crystal, symmetry, method, predicted onset above band gap [eV]
Rb2CeNp2S6, "C2/m, no. 12", ML-r²SCAN+rVV10 shifted to the HSE06 gap, 0.06
Al2Ga2Te3Se3, P21, ML-r²SCAN+rVV10 shifted to the HSE06 gap, 0.31
CaZnTaN3, "P21/m, no. 11", ML-r²SCAN shifted to the HSE06 gap, 0.59
Mg2NbN3, "Cmc21, no. 36", ML-r²SCAN shifted to the HSE06 gap, 0.33
Tl2CoHCl6, C2/m, ML-r²SCAN+rVV10 shifted to the HSE06 gap, 0.19
Bi2MnScO6, C2/c, ML-r²SCAN+U shifted to the HSE06 gap, 0.16
CePF, "R-3m, no. 166", ML-r²SCAN shifted to the HSE06 gap, 0.08
C6H5O3Sn, "C2/c, no. 15", ML-r²SCAN+rVV10 shifted to the HSE06 gap, 0.07
CoSi3TiO8, "P1, no. 1", ML-r²SCAN+U shifted to the HSE06 gap, 0.11
CaSnV2O8, "I-4m2, no. 119", ML-r²SCAN shifted to the HSE06 gap, 0.27
C6H8NO3Ge, "P21, no. 4", ML-r²SCAN+rVV10 shifted to the HSE06 gap, 0.05
Sn14H15N3Te, "P21, no. 4", ML-r²SCAN+rVV10 shifted to the HSE06 gap, 0.19
Sr4AlSb3P4, "P1, no. 1", ML-r²SCAN+rVV10 shifted to the HSE06 gap, 0.36
Rb7SrMn8Tl7S23, "Cmcm, no. 63", ML-r²SCAN+rVV10 shifted to the HSE06 gap, 0.12
ZnH6Pd2S2O6, "P212121, no. 19", ML-r²SCAN+rVV10 shifted to the HSE06 gap, 0.12
RbK2CuO2, "Pnnm, no. 58", ML-r²SCAN shifted to the HSE06 gap, 0.41
Te5H5ClBaN3O2, "P21/c, no. 14", ML-r²SCAN+rVV10 shifted to the HSE06 gap, 0.16
Y2Zr8O19, "P-4m2, no. 115", ML-r²SCAN shifted to the HSE06 gap, 0.79
CsKZnH4, Cmcm, ML-r²SCAN shifted to the HSE06 gap, 0.20
Cd3VBr8, "R-3m, no. 166", ML-r²SCAN+U+rVV10 shifted to the HSE06 gap, 1.11
Ge20H16Br2O4, P-1, ML-r²SCAN+rVV10 shifted to the HSE06 gap, 0.17
BaGa2Te4, "Cccm, no. 66", ML-r²SCAN+rVV10 shifted to the HSE06 gap, 1.14
ordered CaSi0.5Ge2.5, "Pmmn, no. 59", ML-r²SCAN shifted to the HSE06 gap, 0.42
CsGdTe2, R-3m, ML-r²SCAN+rVV10 shifted to the HSE06 gap, 0.52